crystal & symmetry & case & method & remark & result \\
\hline
KPb2Cl5 & P21/c & - & ML-r2SCAN meta-GGA & - & enthalpy of formation -1.66 eV/atom \\
Co6 In5 Ir1 & P-6, no. 174 & - & ML-r2SCAN meta-GGA & - & enthalpy of formation 0.12 eV/atom \\
Zn$_{2}$SnO$_{4}$(101) (Imma) [spinel (111)] deposited on SrZn$_{2}$P$_{2}$(0001) (P-3m1) & - & - & ML-r2SCAN+rVV10 & this method failed a lab check & separation work 1.40 J/m2 \\
amorphous Fe81Hf19 oxide & - & - & ML-r2SCAN+rVV10 & a learned potential made the glass & formation energy per atom -2.45 eV/atom \\
Ru(0001) on BaWO4(101) (scheelite structure) & - & - & ML-r2SCAN+rVV10 with HSE06 band edges & - & electron injection barrier 2.21 eV \\
Cl20 Mo1 Zn2 Zr3 & P1, no. 1 & - & ML-r2SCAN meta-GGA & - & enthalpy of formation -1.75 eV/atom \\
AlAs0.0625Sb0.9375/GaAs0.0625Sb0.9375 on InAs(001) & - & - & ML-HSE06+SOC & this method failed a lab check & hole barrier from the first layer into the second layer -0.46 eV \\
Zn2ZrO4 & P4122 & - & ML-HSE06 hybrid DFT & - & ε(0) 17.3 \\
Al3 Sb1 Se1 Te2 & P1, no. 1 & - & ML-r2SCAN meta-GGA & - & ε$_{∞}$ 7.56 \\
PtSnSe & Pca21 & (010) surface & ML-r2SCAN meta-GGA & - & ionisation energy 5.58 eV \\
double-layer CaMgP$_{2}$Se$_{6}$ & - & - & ML-r2SCAN+rVV10 & this method failed a lab check & interfacial work of separation 0.222 J/m2 \\
amorphous Co0.9Si0.1O1.1 on Ge & - & - & ML-r2SCAN with hybrid band edges & a learned potential made the glass; this method failed a lab check & electron barrier from the semiconductor into the insulator 1.78 eV \\
Sn(100) contact to 1L-SnSe$_{2}$ & - & - & ML-r2SCAN+rVV10 with HSE06 band edges & this method failed a lab check & electron injection barrier 0.06 eV \\
MoNi$_{3}$/diamond(110) & - & - & ML-r2SCAN with HSE06 band edges & this method failed a lab check & electron injection barrier 4.35 eV \\
CrB/CdSe(000-1) & - & - & ML-r2SCAN meta-GGA & - & interface energy E$_{int}$ 2.06 J/m2 \\
Hg1 Mo2 Np2 Se9 & C2, no. 5 & - & ML-r2SCAN+rVV10 & - & shear modulus 18.0 GPa \\